Output of a DFT surrogate for possibly hypothetical materials (not calculations).

At the ML-r²SCAN+rVV10 with HSE06 band edges level, InSb(110) [F-43m]/Ag3AsS4(010) [Pmn21] shows a CBO (InSb relative to Ag3AsS4) of -0.38 eV.
According to ML-r²SCAN, Hf4AgGa3 [Pmmm] has a second-order elastic constant C13 of 100 GPa.